Crystal; Space group; Case; Functional; Result
ZrWFe4BeSi; I41md; -; ML-r²SCAN; K_0 196 GPa
(110) Ba1 Gd2 O7 Sc2 surface; P4_2/mnm; from the bulk band edges; ML-HSE; ionization energy 5.42 eV
Na4 O6 Os1 Sn1; R-3c; -; ML-r²SCAN; electron effective mass m* 5.8 m₀
Au2 Ba3; R-3; -; ML-r2SCAN+rVV10; modulus of rigidity (G) 8.2 GPa